Estimates, from a fitted model

Columns: ML-estimated Debye temperature [kelvin]; ML-estimated bulk modulus [gigapascals]
SrCo0.68Ni1.32As2 | 244 62
RhC | 463 250
Dy2MgO4 | 442 140
cubic Ba2Mg0.99Zn0.01WO6 (Fm-3m) | 426 140
LuGaBi | 184 60
Ce2ZnSnS5 | 268 63
Ti3Al0.14Ga0.86 | 436 110
Rb6V4Se25 (C2/c) | 153 16